Estimates from a network trained on simulations for known or invented materials (not calculations)

Task: estimate the ML-DFT-HSE06 result for CuAlGeSe4 [No. 82].
Answer: formation energy -0.60 eV/atom